# Predictions of a model fitted to DFT for real and hypothetical materials (not simulated directly)

ML-RPBE run on monoclinic Sr4CaSi2 in C2/c, No. 15, (20-1) face finished: adsorption energy of O by RPBE = -2.35 eV
ML-HSE06 run on monoclinic Rb2Bi4O11 in C2/m, No. 12, (20-1) face, from the bulk band edges finished: ionization energy = 7.23 eV